ML-r²SCAN+rVV10 predicts that Ba5P2OS [Cmc21] has a Young's modulus of elasticity of 42.7 GPa.
ML-r²SCAN predicts that Sc3InGe2 [P4/mmm] has a largest intraband plasma frequency of 4.41 eV.